Surrogate-model predictions

rock-salt LaBi(100) with a tetragonal HfSiS(001) overlayer by ML-estimated r2SCAN+rVV10 -> work of separation 0.49 J/m²
rhombohedral PdCoO₂(0001) with a hexagonal Zr(0001) overlayer by ML-estimated r2SCAN+rVV10 -> work of separation 6.15 J/m²
hexagonal LaGa₂(101̄1) with an orthorhombic MoP₂(111) overlayer by ML-estimated r2SCAN+rVV10 -> work of separation 2.23 J/m²
Ru-terminated RuSi(111)–Pb(001) interface by ML-estimated r2SCAN+rVV10 (remark: this method has passed no lab check, and failed one on pairs that react) -> work of separation 2.01 J/m²
P63/mmc Er(0001) on F-43m InSb(111)A by ML-estimated r2SCAN+rVV10 (remark: this method failed a lab check: work of separation) -> work of separation 2.21 J/m²
cubic FeNi₃(111) with a MAX-phase Zr₂InN(0001) overlayer by ML-estimated r2SCAN+rVV10 -> work of separation 4.81 J/m²
orthorhombic CaAg(010) with a L12 ScRh₃(111) overlayer by ML-estimated r2SCAN+rVV10 -> work of separation 2.31 J/m²
orthorhombic NiSi(001) with an orthorhombic Ni₃B(001) overlayer by ML-estimated r2SCAN+rVV10 -> work of separation 5.2 J/m²
orthorhombic Sr₃As₄(110) with a cubic RbMnF₃(100) overlayer by ML-estimated r2SCAN+rVV10 -> work of separation 0.96 J/m²
L21 Co₂FeAl(110) with a tetragonal YSi₂(001) overlayer by ML-estimated r2SCAN+rVV10 -> work of separation 3.08 J/m²
Mo₂N(101)–Ag(111) interface by ML-estimated r2SCAN+rVV10 (remark: this method has passed no lab check, and failed one on pairs that react) -> work of separation 2.09 J/m²
Fm-3m YB12(100) on P-31m CaSb2O6(10-12) by ML-estimated r2SCAN+rVV10 (remark: this method failed a lab check: work of separation) -> work of separation 2.2 J/m²
Fd-3m MgAl2O4(100) on I4mm BaSrTi2O6(110) [perovskite (100)] by ML-estimated r2SCAN+rVV10 -> work of separation 2.15 J/m²
diamond-structured C(111)–Pt₃Sn(111) interface by ML-estimated r2SCAN+rVV10 (remark: this method failed its lab check) -> work of separation 1.41 J/m²
CsCl-type PrCd(110) with a L12 HfIr₃(100) overlayer by ML-estimated r2SCAN+rVV10 -> work of separation 4.13 J/m²
rock-salt HoS(100) with a trigonal TiTe₂(0001) overlayer by ML-estimated r2SCAN+rVV10 -> work of separation 0.84 J/m²